Values estimated by a neural network for materials that may not exist (not calculations)

* glassy Hf<sub>0.65</sub>Ga<sub>0.35</sub>O<sub>1.35</sub>N<sub>0.317</sub>: ML-r2SCAN (remark: a learned potential made the glass) ε<sub>s</sub> 18.2
* glassy Ge<sub>17</sub>Ga<sub>29</sub>Te<sub>38</sub>Se<sub>16</sub>: ML-r²SCAN+D3 (remark: a learned potential made the glass) estimated band gap (tail states excluded) 1.39 eV
* PbGe<sub>2</sub>O<sub>6</sub> (P-31m): ML-r2SCAN shear modulus μ 101 GPa
* WSi<sub>2</sub>(001)/SrGa<sub>2</sub>Te<sub>4</sub>(010) stack: ML-r²SCAN+rVV10 with HSE06 band edges (remark: this method failed a lab check) Schottky barrier Φ<sub>n</sub> 0.04 eV
* Co<sub>2</sub>NiGa<sub>2</sub> (I4/mmm), interchange of one Co atom and one Ni atom, charge: 0: ML-r2SCAN swap energy ΔE<sub>swap</sub> for two nearby atoms 0.04 eV
* NaMnZnSbAs4 (Cc): ML-r²SCAN+rVV10 (remark: without LO-TO splitting) highest-frequency Γ mode without LO–TO splitting 265 cm^-1
* La<sub>2</sub>Pd<sub>2</sub>O<sub>5</sub>(100)/trigonal SiO<sub>2</sub>(10-10) heterojunction: ML-r²SCAN+rVV10 with HSE06 band edges VBO (La<sub>2</sub>Pd<sub>2</sub>O<sub>5</sub> relative to SiO<sub>2</sub>) 2.38 eV
* Ba<sub>2</sub>Au<sub>3</sub>Si<sub>2</sub> (C2/m): ML-r2SCAN ΔH<sub>f</sub> -0.59 eV per atom